compound  theory  remark  effective work function [eV]
HfO2 with a PtSi metal gate  ML-DFT-r2SCAN  a learned potential made the glass; this method failed a lab check  4.15